PbGe3Se4 (No. 6) | ML-r²SCAN+rVV10 | hole effective mass mp*: 0.50 mₑ
Na6NiI8 (Fm-3m) | ML-r²SCAN+U | hole effective mass mp*: 1.73 mₑ
C6H4BrN3 (No. 14) | ML-r²SCAN+rVV10 | hole effective mass mp*: 5.2 mₑ
BiSbRuO6 (Pnnm) | ML-DFT-r2SCAN | hole effective mass mp*: 3.02 mₑ